Properties predicted by machine learning for possibly hypothetical materials.

crystal & symmetry & system & theory & remark & result \\
\hline
LaOH·H2O & Cmc21 & interstitial H, in the growth that favours it most & ML-r²SCAN with HSE06 band edges & further charges may be stable & formation energy with Fermi level in mid gap 0.6 eV \\
strontium molybdate & I4$_{1}$/a & Tb$_\text{Sr}$, in the growth limit that most favours this defect & ML-r²SCAN with HSE06 band edges & further charges may be stable & formation energy with Fermi level in mid gap -1.1 eV \\
YAgS$_{2}$ & P-42$_{1}$m & O$_\text{i}$, in the growth limit that most favours this defect & ML-r²SCAN+rVV10 with HSE06 band edges & further charges may be stable & formation energy with Fermi level in mid gap 1.7 eV \\
Sr$_{3}$CaTa$_{4}$In$_{4}$O$_{20}$ & Pm & Li$_\text{Ca}$, in the growth limit that most favours this defect & ML-r²SCAN with HSE06 band edges & further charges may be stable & formation energy with Fermi level in mid gap 0.5 eV \\
Ba4Ti3O10 & Fmm2 & interstitial Co, in the growth that favours it most & ML-r²SCAN with HSE06 band edges & further charges may be stable & formation energy with Fermi level in mid gap 1.8 eV \\
CsSnSe$_{3}$ & P-1 & Sr$_\text{Cs}$, in the growth limit that most favours this defect & ML-r²SCAN with HSE06 band edges & further charges may be stable & formation energy with Fermi level in mid gap 0.6 eV \\
Cs3CaSn2Br9 & P-3c1 & interstitial H & an ML model of the study of a defect (r²SCAN+rVV10, against HSE06's band edges) & further charges may be stable & defect's formation energy in mid-gap, under the growth that favours it 1.4 eV \\
PtSiAs & Pbca & V$_\text{Pt}$, in the growth limit that most favours this defect & ML-r²SCAN with HSE06 band edges & further charges may be stable & formation energy with Fermi level in mid gap 3.3 eV \\
Cu2Ga2Te3S & C2 & N on S's site, in the growth that favours it most & ML-r²SCAN+rVV10 with HSE06 band edges & further charges may be stable & formation energy with Fermi level in mid gap 1.5 eV \\
Cu$_{2}$CdSnSe$_{3}$S & Cm & Al$_\text{Sn}$, in the growth limit that most favours this defect & ML-r²SCAN with HSE06 band edges & further charges may be stable & formation energy with Fermi level in mid gap 0.6 eV \\
Mg$_{3}$Se$_{2}$S & Cc & Tm$_\text{Mg}$ & an ML model of the study of a defect (r²SCAN+rVV10, against HSE06's band edges) & further charges may be stable & defect's formation energy in mid-gap, under the growth that favours it 0.2 eV \\
Dy2ZnS4 & Pnma & Mg on Dy's site, in the growth that favours it most & ML-r²SCAN with HSE06 band edges & further charges may be stable & formation energy with Fermi level in mid gap 0.1 eV \\
barium aluminum tantalate & Fm-3m & Na$_\text{Ba}$ & an ML model of the study of a defect (r²SCAN, against HSE06's band edges, with one trapped carrier's self-interaction removed) & further charges may be stable & defect's formation energy in mid-gap, under the growth that favours it -0.2 eV \\
InAl$_{4}$N$_{5}$ & Imm2 & N$_\text{i}$, in the growth limit that most favours this defect & ML-r²SCAN+rVV10 with HSE06 band edges & further charges may be stable & formation energy with Fermi level in mid gap 4.8 eV \\
Bi3ScO6 & R-3 & Eu on Sc's site, in the growth that favours it most & ML-r²SCAN with HSE06 band edges & further charges may be stable & formation energy with Fermi level in mid gap 0.1 eV \\
Zn2ScAlS5 (zinc scandium aluminum sulfide) & P3m1 & point defect Zn_i, at the defect's most favorable μ limit & ML-r²SCAN+rVV10 with HSE06 band edges & further charges may be stable & formation energy with Fermi level in mid gap 0.9 eV \\
Sr2ScAlS5 (strontium scandium aluminum sulfide) & Cmc21 & point defect Na_Sr, at the defect's most favorable μ limit & ML-r²SCAN with HSE06 band edges & further charges may be stable & formation energy with Fermi level in mid gap 0.1 eV \\
ZnAl$_{2}$SnP$_{4}$ & Fmm2 & V$_\text{P}$, in the growth limit that most favours this defect & ML-r²SCAN+rVV10 with HSE06 band edges & further charges may be stable & formation energy with Fermi level in mid gap 2.3 eV \\
iridium diphosphide & P2$_{1}$/c & Mn$_\text{Ir}$, in the growth limit that most favours this defect & ML-r²SCAN with HSE06 band edges & further charges may be stable & formation energy with Fermi level in mid gap 1.3 eV \\
Ba$_{4}$P$_{2}$S & Cc & P$_\text{i}$, in the growth limit that most favours this defect & ML-r²SCAN with HSE06 band edges & further charges may be stable & formation energy with Fermi level in mid gap 1.1 eV \\
BaBi$_{2}$O$_{6}$ & P-31m & Sr$_\text{Ba}$ & an ML model of the study of a defect (r²SCAN, against HSE06's band edges) & further charges may be stable & defect's formation energy in mid-gap, under the growth that favours it 0.4 eV \\
Ba$_{2}$TeS & P2$_{1}$2$_{1}$2$_{1}$ & Te$_\text{i}$, in the growth limit that most favours this defect & ML-r²SCAN with HSE06 band edges & further charges may be stable & formation energy with Fermi level in mid gap 1.7 eV \\
smirnite (Bi$_{2}$O$_{2}$(TeO$_{3}$)) & - & F$_\text{O}$, in the growth limit that most favours this defect & ML-r²SCAN+rVV10 with HSE06 band edges & further charges may be stable & formation energy with Fermi level in mid gap -0.3 eV \\
CaNbO$_{4}$ & P-1 & Hf$_\text{Nb}$ & an ML model of the study of a defect (r²SCAN, against HSE06's band edges, with one trapped carrier's self-interaction removed) & further charges may be stable & defect's formation energy in mid-gap, under the growth that favours it -0.9 eV \\
Ba$_{2}$Lu$_{2}$S$_{5}$ & P2$_{1}$/c & Zr$_\text{Lu}$ & an ML model of the study of a defect (r²SCAN, against HSE06's band edges) & further charges may be stable & defect's formation energy in mid-gap, under the growth that favours it -0.4 eV \\
Ga3AlAs4 & P-43m & Ge on As's site, in the growth that favours it most & ML-r²SCAN+rVV10 with HSE06 band edges & further charges may be stable & formation energy with Fermi level in mid gap 0.3 eV \\
Ca$_{5}$TaN$_{5}$ & Pbcm & V$_\text{Ta}$, in the growth limit that most favours this defect & ML-r²SCAN with HSE06 band edges & further charges may be stable & formation energy with Fermi level in mid gap 4.2 eV \\
Lu2O3 & C2/m & interstitial Lu, in the growth that favours it most & ML-r²SCAN with HSE06 band edges & further charges may be stable & formation energy with Fermi level in mid gap 0.8 eV \\
hafnium trisulfide & P2$_{1}$/m & N$_\text{S}$, in the growth limit that most favours this defect & ML-r²SCAN+rVV10 with HSE06 band edges & further charges may be stable & formation energy with Fermi level in mid gap 2.6 eV \\
BVO & I4$_{1}$/a & F$_\text{O}$, in the growth limit that most favours this defect & ML-r²SCAN with HSE06 band edges & further charges may be stable & formation energy with Fermi level in mid gap -0.2 eV \\
yttrium fluorosulfide & P4/nmm & O$_\text{F}$, in the growth limit that most favours this defect & ML-r²SCAN with HSE06 band edges & further charges may be stable & formation energy with Fermi level in mid gap 0.4 eV \\
HoCo3O6 (holmium cobalt oxide) & C2/m & point defect V_O, at the defect's most favorable μ limit & ML-r²SCAN with HSE06 band edges & further charges may be stable & formation energy with Fermi level in mid gap 2.4 eV \\